At the ML-r²SCAN level, BaPd2PtIn4 (space group R-3m) shows an estimated band gap of 0.00 eV.
According to ML-r²SCAN, Ti<sub>2</sub>Sc<sub>4</sub>N<sub>3</sub>C<sub>3</sub> (space group C2/c) has an unscreened plasma frequency of 3.19 eV.
At the ML-r²SCAN level, Pt<sub>3</sub>Ti<sub>4</sub> (space group I4/mmm) shows a heat of formation of -0.84 eV atom⁻¹.
At the ML-HSE06 level, YFe<sub>12</sub>SiNiO<sub>23</sub> (space group P4/mmm) shows an estimated band gap of 0.88 eV.
At the ML-r2SCAN+rVV10 level, amorphous 84.1In<sub>2</sub>O<sub>3</sub>-13.1GeO<sub>2</sub>-2.8Ga<sub>2</sub>O<sub>3</sub> (mol%) (remark: a learned potential made the glass) shows a density ρ of 6.70 g/cm³.
At the ML-r²SCAN level, the (01-15) surface plane of Ni<sub>3</sub>CuO<sub>6</sub> (space group R3) shows an E<sub>vac</sub> − E<sub>F</sub> of 6.18 eV.
At the ML-r²SCAN level, Ag<sub>2</sub>ThAs<sub>2</sub> (space group P-3m1) shows an electron band mass of 0.52 m₀.
According to ML-HSE06, the (111) surface of Sn3Te3Pb4WO22 (space group P-4m2) (from the bulk band edges) has an ionization potential (IP) of 7.07 eV.
According to ML-HSE06 + SOC, the In<sub>0.25</sub>Ga<sub>0.75</sub>As<sub>0.3125</sub>Sb<sub>0.6875</sub>/InGaSb (In content 31.25%) interface, strained to InAs (001) (remark: this method failed a lab check) has a valence band offset ΔE<sub>v</sub> (positive if lower in In<sub>0.3125</sub>Ga<sub>0.6875</sub>Sb) of -0.23 eV.
According to ML-HSE06, AlIr<sub>3</sub> (space group P4/mmm) has an estimated band gap of 0.00 eV.
According to ML-r²SCAN, Gd<sub>4</sub>BC<sub>2</sub>Br<sub>3</sub> (space group C2/m) has an estimated band gap of 0.00 eV.
According to ML-r2SCAN+rVV10, P63/mmc Hf(0001) on F-43m GaAs(111)B (remark: this method failed a lab check) has a separation work of 3.32 J/m².